Surrogate-model predictions

4H-CSi, Vac$_{\mathrm{C}}$–Bi$_{\mathrm{Si}}$ pair by estimated HSE06 (remark: shallow levels aren't counted) → (0/1+) level relative to the valence band maximum 1.72 eV
cubic Y2O3 (space group Ia-3), As on Y's site next to interstitial H by ML-HSE06 (remark: shallow levels aren't counted) → (1-/1+) level relative to the valence band maximum 3.41 eV
Si-I, Zn$_{\mathrm{Si}}$–Ag$_{\mathrm{Si}}$ pair by ML-estimated HSE06 (remark: shallow levels aren't counted) → (1-/0) level relative to the valence band maximum 0.42 eV
HfO$_4$Si (space group I4$_1$/amd, #141), Mn$_{\mathrm{Hf}}$–Be$_{\mathrm{Si}}$ pair by ML-estimated HSE06 (remark: shallow levels aren't counted) → (0/1+) level relative to the valence band maximum 0.95 eV
rutile GeO$_2$, Cr$_{\mathrm{i}}$–Mg$_{\mathrm{Ge}}$ pair by ML-estimated HSE06 (remark: shallow levels aren't counted) → (1-/0) level relative to the valence band maximum 3.57 eV
theta-Al2O3 (space group C2/m), Be on Al's site next to C on O's site by ML-HSE06 (remark: shallow levels aren't counted) → (2-/1-) level relative to the valence band maximum 4.64 eV
periclase (MgO), Y$_{\mathrm{Mg}}$–K$_{\mathrm{Mg}}$ pair by estimated HSE06 (remark: shallow levels aren't counted) → (1+/2+) level relative to the valence band maximum 0.19 eV
BN (space group F-43m, #216), Cd$_{\mathrm{B}}$–Be$_{\mathrm{B}}$ pair by ML-predicted HSE06 (remark: shallow levels aren't counted) → (2-/1-) level relative to the valence band maximum 2.37 eV
antiferrodistortive O$_3$SrTi, N$_{\mathrm{i}}$–Mg$_{\mathrm{Sr}}$ pair by estimated HSE06 (remark: shallow levels aren't counted) → (2+/3+) level relative to the valence band maximum 0.88 eV
CuAu-type As$_2$GaIn, Ti$_{\mathrm{Ga}}$–S$_{\mathrm{As}}$ pair, ordered alloy by estimated HSE06 (remark: shallow levels aren't counted) → (0/2+) level relative to the valence band maximum 0.49 eV
wurtzite AlN (space group P63mc), Fe on Al's site next to Y on Al's site by ML-estimated HSE06 (remark: shallow levels aren't counted) → (0/1+) level relative to the valence band maximum 0.55 eV
zinc-blende SiGe (space group F-43m), N on Ge's site next to S on Ge's site, an ordered alloy by ML-estimated HSE06 (remark: shallow levels aren't counted) → (1-/0) level relative to the valence band maximum 1.1 eV
baddeleyite-type HfO$_2$, Li$_{\mathrm{i}}$–Vac$_{\mathrm{O}}$ pair by ML-estimated HSE06 (remark: shallow levels aren't counted) → (1+/3+) level relative to the valence band maximum 3.4 eV
low quartz (O$_2$Si), Vac$_{\mathrm{O}}$–Zn$_{\mathrm{Si}}$ pair by ML-estimated HSE06 (remark: shallow levels aren't counted) → (1-/0) level relative to the valence band maximum 4.09 eV
cubic diamond (C), Mn$_{\mathrm{i}}$–B$_{\mathrm{C}}$ pair by ML-estimated HSE06 (remark: shallow levels aren't counted) → (0/1+) level relative to the valence band maximum 3.14 eV
monoclinic O$_2$Zr (space group P2$_1$/c, #14), O$_{\mathrm{i}}$–C$_{\mathrm{i}}$ pair by surrogate HSE06 (remark: shallow levels aren't counted) → (4-/2-) level relative to the valence band maximum 4.04 eV
zinc blende InP, Vac$_{\mathrm{P}}$–Ga$_{\mathrm{In}}$ pair by ML-HSE06 (remark: shallow levels aren't counted) → (1+/3+) level relative to the valence band maximum 0.25 eV
zinc-blende CdTe (space group F-43m), As on Te's site next to Mn on Cd's site by ML-HSE06 (remark: shallow levels aren't counted) → (1-/0) level relative to the valence band maximum 0.62 eV
α-GaN, Be$_{\mathrm{i}}$–Nb$_{\mathrm{Ga}}$ pair by surrogate HSE06 (remark: shallow levels aren't counted) → (0/1+) level relative to the valence band maximum 3.2 eV
diamond-cubic Ge (space group Fd-3m), P on Ge's site next to S on Ge's site by ML-HSE06 (remark: shallow levels aren't counted) → (1-/1+) level relative to the valence band maximum 0.74 eV
sinoite (N$_2$OSi$_2$), Cr$_{\mathrm{i}}$–Vac$_{\mathrm{N}}$ pair by surrogate HSE06 (remark: shallow levels aren't counted) → (0/1+) level relative to the valence band maximum 2.52 eV
molybdenite (MoS$_2$) (space group P6$_3$/mmc, #194), Ta$_{\mathrm{Mo}}$–Cu$_{\mathrm{Mo}}$ pair by estimated HSE06 (remark: shallow levels aren't counted) → (2-/1-) level relative to the valence band maximum 0.67 eV
rutile titanium(IV) oxide, complex formed by B at the Ti position and K at the Ti position by ML-HSE06 (remark: shallow levels aren't counted) → (2-/1-) level relative to the valence band maximum 0.81 eV
rhombohedral AlLaO$_3$ (space group R-3c, #167), Ge$_{\mathrm{Al}}$–As$_{\mathrm{O}}$ pair by ML-predicted HSE06 (remark: shallow levels aren't counted) → (6+/8+) level relative to the valence band maximum 0.25 eV
rutile O$_2$Sn (space group P4$_2$/mnm, #136), Ta$_{\mathrm{Sn}}$–As$_{\mathrm{O}}$ pair by ML-predicted HSE06 (remark: shallow levels aren't counted) → (2+/4+) level relative to the valence band maximum 1.03 eV
beta-Ga$_2$O$_3$ (space group C2/m, #12), O$_{\mathrm{i}}$–Cr$_{\mathrm{i}}$ pair by ML-predicted HSE06 (remark: shallow levels aren't counted) → (1-/0) level relative to the valence band maximum 3.68 eV
wurtzite OZn, Cr$_{\mathrm{i}}$–Al$_{\mathrm{Zn}}$ pair by estimated HSE06 (remark: shallow levels aren't counted) → (1+/2+) level relative to the valence band maximum 1.79 eV
GaInO$_4$Zn (space group P2/m, #10), S$_{\mathrm{O}}$–Li$_{\mathrm{Zn}}$ pair, ordered alloy by surrogate HSE06 (remark: shallow levels aren't counted) → (1-/1+) level relative to the valence band maximum 1.69 eV
ceria (CeO2) (space group Fm-3m), Cu on Ce's site next to Ge on Ce's site by ML-estimated HSE06 (remark: shallow levels aren't counted) → (3-/2-) level relative to the valence band maximum 1.98 eV
CaF$_2$ (space group Fm-3m, #225), Ga$_{\mathrm{Ca}}$–C$_{\mathrm{Ca}}$ pair by estimated HSE06 (remark: shallow levels aren't counted) → (2-/1-) level relative to the valence band maximum 7.1 eV
bixbyite O$_3$Sc$_2$, Cu$_{\mathrm{i}}$–Mn$_{\mathrm{Sc}}$ pair by ML-predicted HSE06 (remark: shallow levels aren't counted) → (0/1+) level relative to the valence band maximum 2.85 eV
zinc blende SZn (space group F-43m, #216), Sn$_{\mathrm{Zn}}$–Al$_{\mathrm{Zn}}$ pair by ML-HSE06 (remark: shallow levels aren't counted) → (1-/1+) level relative to the valence band maximum 2.95 eV